Estimates from a network trained on simulations for materials that may not exist (not first-principles results)

Formula	Space group	Case	Functional	Remark	Result
KTa₀.₇₅Nb₀.₂₅O₃/SrTiO₃, pseudomorphic on PrScO₃(001)	-	-	an ML model of a dielectric-dependent hybrid + SOC	this method failed a lab check	electron barrier from the first layer into the second layer 0.21 eV
ScBeC	P6₃/mmc	(101̄6) surface	ML-r2SCAN meta-GGA	-	work function 3.30 eV
Zn(101̄0)–ML MoSi₂N₄ interface	-	-	ML-r2SCAN+rVV10 with HSE06 band edges	this method failed a lab check	n-type barrier height 0.55 eV
KYHP3O10	P-1	K and H on each other's sites, charge: 0	ML-r2SCAN meta-GGA	-	defect formation energy E_form of a closely spaced antisite pair 1.97 eV
Pmn2₁ Cu₂CdSiSe₄(010) covered by F4̄3m GaAs(110)	-	-	ML-r2SCAN+rVV10	this method failed a lab check	work of separation W_sep 0.46 J/m2
Cu3Si4O10(OH)2	P-1	-	ML-r2SCAN+U	-	incompressibility 51.2 GPa
WCoP₂	P6₃/mmc	-	ML-r2SCAN meta-GGA	-	average linear thermal expansion coefficient at 300 K 7.0 ×10⁻⁶ K⁻¹
elpasolite Rb₂NaBiF₆	-	Fᵢ defect	ML-r2SCAN with HSE06 band edges	further charges may be stable	E(+/0) - E_VBM 0.72 eV
GdRe₂Ag₇O₁₃	Pban	-	ML-r2SCAN meta-GGA	-	CBM effective mass 1.52 m₀
PbCoPaO₅	C2/c	-	ML-r2SCAN+U	-	CBM effective mass 24.7 m₀
amorphous BDyO3 on GaN	-	-	ML-r2SCAN with hybrid band edges	a learned potential made the glass; this method failed a lab check; 4f levels left out	conduction band offset (barrier for electrons) 2.74 eV
magnesium germanide	Pnma	(112) surface	ML-r2SCAN meta-GGA	-	work function 3.87 eV